Learned estimates of DFT results (not calculations)

monolayer PdSe2 on Sb(0001)
functional: ML-r2SCAN+rVV10
ideal work of separation (unrelaxed): 0.32 J m⁻²

Al6C5 (C2/m), (110) surface
functional: ML-r2SCAN
ionisation energy: 4.16 eV

Zr₂CoAs (#11)
functional: ML-r2SCAN
B_0: 138 GPa

amorphous Zr40Se38S22
functional: ML-r2SCAN
remark: a learned potential made the glass
low-frequency dielectric constant: 21.7